Estimates from a network trained on simulations for possibly hypothetical materials (not calculations).

Calculations on Sr2Ag4In3Ru [P-4m2] with ML-r²SCAN yield a daylight through a 10 nm film of 37 %.
Calculations on Al2PdMn3 [P63/mmc] with ML-r²SCAN yield a daylight through a 10 nm film of 24 %.
With ML-r²SCAN, we obtain for Ca3Ni7Ga2 [R-3m] a daylight through a 10 nm film of 33 %.
With ML-r²SCAN, we obtain for Zr2Pd3GaIr4 [P-4m2] a daylight through a 10 nm film of 16 %.
Calculations on YInRu2 [P4/mmm] with ML-r²SCAN yield a daylight through a 10 nm film of 33 %.
Calculations on La2CoSi2 [C2/m] with ML-r²SCAN yield a daylight through a 10 nm film of 27 %.
With ML-r2SCAN+rVV10, we obtain for Cs2La2Bi2Te [I4/mmm] a daylight through a 10 nm film of 50 %.
With ML-r²SCAN, we obtain for YMg3Al4 [P4_2/mcm] a daylight through a 10 nm film of 14 %.
Calculations on SrBe12Sn [P4/mmm] with ML-r²SCAN yield a daylight through a 10 nm film of 23 %.
Calculations on BaSrGe4Pd2 [C2/m] with ML-r²SCAN yield a daylight through a 10 nm film of 36 %.
With ML-r²SCAN, we obtain for MgCu4Sb [F-43m] a daylight through a 10 nm film of 17 %.
With ML-r²SCAN, we obtain for Ba2CdAu3Zn4 [P-4m2] a daylight through a 10 nm film of 29 %.
With ML-r²SCAN, we obtain for BePdRh2 [I-4] a daylight through a 10 nm film of 16 %.
With ML-r²SCAN, we obtain for Mg6GaSn [C2/c] a daylight through a 10 nm film of 13 %.
Calculations on MnNi2Rh [Cmmm] with ML-r²SCAN yield a daylight through a 10 nm film of 17 %.
With ML-r2SCAN+rVV10, we obtain for VAsTe4 [P2/m] a daylight through a 10 nm film of 25 %.
With ML-r²SCAN, we obtain for Ca2NiPd3As4 [P-4m2] a daylight through a 10 nm film of 49 %.
Calculations on Gd3ScOSb2 [P-3m1] with ML-r²SCAN yield a daylight through a 10 nm film of 45 %.
With ML-r²SCAN, we obtain for Ag6HgSe9 [R-3] a daylight through a 10 nm film of 51 %.
Calculations on Np2Rh3As [R-3m] with ML-r²SCAN yield a daylight through a 10 nm film of 20 %.
Calculations on AlMg3Ag2 [Pmc21] with ML-r²SCAN yield a daylight through a 10 nm film of 18 %.
With ML-r²SCAN, we obtain for Sr2IrPdIn4 [Amm2] a daylight through a 10 nm film of 34 %.
With ML-r²SCAN, we obtain for Ta3TiCuS4 [Pa-3] a daylight through a 10 nm film of 28 %.
With ML-r2SCAN+rVV10, we obtain for GaAgTe2Au2 [P31m] a daylight through a 10 nm film of 31 %.